Surrogate-model predictions

surrogate HSE06 run on 4H-SiC, Ti–Cr defect pair (Ti_C–Cr_C) finished: E_b for Cr_C^• + Ti_C^× -> (Cr_C–Ti_C)^• (energy cost of separating the pair) = 0.54 eV
ML-estimated HSE06 run on C [Fd-3m], In on C's site next to Mg on C's site finished: E_b for neutral defects (energy cost of separating the pair) = 6.53 eV
ML-predicted HSE06 run on beta-Si3N4, Hf–Fe defect pair (Hf_Si–Fe_Si) (remark: shallow levels aren't counted) finished: (2-/3-) CTL above the VBM = 5.6 eV
surrogate HSE06 run on h-BN [No. 194], Si–Na defect pair (Si_N–Na_B) finished: E_b for E_F at the CBM (energy cost of separating the pair) = -0.75 eV
surrogate HSE06 run on wurtzite AlN [No. 186], La–Ge defect pair (La_Al–Ge_Al) finished: E_b for Ge_Al^• + La_Al^× -> (Ge_Al–La_Al)^• (energy cost of separating the pair) = 0.13 eV
estimated r2SCAN run on zinc-blende GaAs, Hf interstitial migration, neutral charge state finished: migration barrier = 1.55 eV
estimated HSE06 run on cubic BAs, Mg–Al defect pair (Mg_B–Al_B) finished: E_b for Al_B^× + Mg_B′ -> (Al_B–Mg_B)′ (energy cost of separating the pair) = -0.13 eV
surrogate HSE06 run on zinc-blende GaP [F-43m], Fe on Ga's site next to interstitial Fe finished: E_b for Fe_Ga^× + Fe_i^• -> (Fe_Ga–Fe_i)^• (energy cost of separating the pair) = 0.53 eV